Output of a DFT surrogate for known or invented materials (not calculations)

[ML-r2SCAN] crystalline Nb3HfC4–a-Al2O3 interface (remark: a learned potential made the glass): rigid work of separation = 1.3 J m-2
[ML-r2SCAN] BaTaO2N (space group P4/mmm), neutral O vacancy, O-rich: ΔEf = 6.0 eV
[ML-r2SCAN+rVV10] a-Si0.74Ba0.16K0.1O1.69 (remark: a learned potential made the glass): density ρ = 2.9 g/cm^3
[ML-r2SCAN+rVV10 with HSE06 band edges] CoSi2(111)/LaCuO2(01-12) interface (remark: this method failed a lab check): barrier height ΦBn = 1.5 eV